Estimated by a model fitted to DFT

compound; functional; work per unit area to separate the interface into two free surfaces [J/m²]
film of CrB-type TaB(111) on fcc Cu(111); surrogate r²SCAN+rVV10; 3.72
Fm-3m GdSb(100) on Im-3m Li(110); surrogate r²SCAN+rVV10; 1.52